Properties predicted by machine learning for possibly hypothetical materials.

With ML-r2SCAN meta-GGA, we obtain for KDyW2O8 (P2/c) a high-frequency dielectric constant ε∞ (r2SCAN) of 3.8.